Formula & Symmetry & Method & Remark & Highest optical phonon frequency at Γ [cm-1] \\
\hline
SrCuV2O7 & P4_2/nmc & ML-r²SCAN & without LO-TO splitting & 976 \\